Calculated results with some random noise added

## monoclinic HfO2 [P21/c], Al on Hf's site next to Zr on Hf's site
approximate HSE06 results
(0/−) acceptor level above the valence band: 0.38 eV